Compound & Symmetry & System & Method & Remark & Result \\
\hline
SrHfTiSi5Ni2 & P4/nmm & - & ML-r2SCAN & - & plasma frequency 3.6 eV \\
La$_{6}$Ir$_{2}$Se$_{3}$S & No. 12 & - & ML-r²SCAN+rVV10 & - & plasma frequency 2.1 eV \\
TiNi in contact with a-HfSiO$_{4}$ & - & - & ML-r2SCAN & a learned potential made the glass; this method failed a lab check & EWF 4.0 eV \\
InGaSb$_{2}$(100) [zincblende (110)] contacted by TiSi$_{2}$(010) [Cmcm] & - & - & ML-r²SCAN+rVV10 with HSE06 band edges & this method failed a lab check & electron injection barrier 0.0 eV \\
interface between a-Al$_{2}$Sn$_{2}$O$_{7}$ and 4H-SiC & - & - & ML-r²SCAN with hybrid band edges & a learned potential made the glass; this method failed a lab check & conduction band offset (CBO, Al$_{2}$Sn$_{2}$O$_{7}$ relative to 4H-SiC) -1.2 eV \\
Na2Mg2CdCu2HgS6 & Cc & - & ML-r²SCAN+rVV10 & - & B$_{0}$ 54 GPa \\
amorphous Ga0.5Si0.5O1.5N0.17 on 4H-SiC & - & - & ML-r²SCAN with hybrid band edges & a learned potential made the glass; this method failed a lab check & conduction band offset (CBO, Ga$_{0.5}$Si$_{0.5}$O$_{1.5}$N$_{0.17}$ relative to 4H-SiC) 0.5 eV \\
a-Cu$_{93}$H$_{7}$ (density 2.391 g/cm³) & - & - & ML-r²SCAN+rVV10 & a learned potential made the glass & Young's modulus 122 GPa \\
Mg$_{3}$SiO & No. 74 & diffusion of interstitial Mg, ion charge: 2, path: the easiest & ML-HSE06 on a learned potential's paths & - & diffusion barrier 0.1 eV \\
YF$_{3}$(010)/MgS(100) interface & - & - & ML-r²SCAN+rVV10 with HSE06 band edges & - & valence band discontinuity ΔE$_{v}$ (positive if higher in YF$_{3}$) -5.3 eV \\
two-layer CrCu$_{2}$Se$_{4}$ slab & - & - & ML-r²SCAN+rVV10 & this method failed a lab check & work of separation 0.35 J/m² \\
SrO(100) contacted by CoSi(100) & - & - & ML-r²SCAN+rVV10 with HSE06 band edges & this method failed a lab check & electron injection barrier 1.7 eV \\
Bi(0001) on SnO2(101) (rutile structure) & - & - & ML-r²SCAN+rVV10 with HSE06 band edges & - & electron injection barrier -0.2 eV \\
Co$_{3}$Pt & No. 166 & (10$\bar{1}$4) face & ML-r2SCAN & - & electron work function 4.8 eV \\
Mg$_{4}$TaNbCr$_{2}$O$_{12}$ & No. 4 & - & ML-r²SCAN+U & - & conduction-band effective mass 2.3 mₑ \\
a-Si$_{0.57}$Ca$_{0.32}$Y$_{0.11}$O$_{0.65}$N$_{0.65}$ & - & - & ML-r²SCAN+rVV10 & a learned potential made the glass & density 3.2 g cm⁻³ \\